| Formula | Symmetry | Theory | Volume per atom [Å³/atom] |
|---|---|---|---|
| orthorhombic Al$_8$Mo$_{11}$OsN$_{24}$ | Amm2, #38 | ML-DFT-r2SCAN | 9.53 |
| tetragonal Cd$_2$Ag$_2$TeSeF$_2$ | P4mm, #99 | ML-DFT-r2SCAN | 20.9 |